Machine-learning estimates, not calculations

[ML-r²SCAN+rVV10] Fm-3m GeTe(100) on I4/mmm Na2HgO2(001): W_sep = 0.3 J/m^2
[ML-r²SCAN+rVV10] Pm-3m TiIr3(100) on R-3m NaInS2(10-11) (remark: this method failed a lab check: work of separation): W_sep = 2.5 J/m^2
[ML-r²SCAN+rVV10] C2/m NbTe2(20-1) with a Fm-3m NbC(100) overlayer: W_sep = 0.9 J/m^2
[ML-r²SCAN+rVV10] P-4m2 Si3Ge(210) [diamond structure (310)] with a P4/mbm Ta3B2(111) overlayer (remark: this method failed a lab check: work of separation): W_sep = 3.7 J/m^2
[ML-r²SCAN+rVV10] I-42m Cu2HgGeS4(110) with a Pm-3m TiRe(111) overlayer (remark: this method failed a lab check: work of separation): W_sep = 3.5 J/m^2
[ML-r²SCAN+rVV10] R-3c IrF3(10-14) with an I4_1md TaP(001) overlayer (remark: this method failed a lab check: work of separation): W_sep = 4.5 J/m^2
[ML-r²SCAN+rVV10] Cu(001)/scheelite-type PbWO4(101) (remark: this method failed a lab check: a work of adhesion's change between two substrates): W_sep = 0.7 J/m^2
[ML-r²SCAN+rVV10] P-6m2 LiPd(10-10) on R-3m RbNdS2(10-11) (remark: this method failed a lab check: work of separation): W_sep = 0.9 J/m^2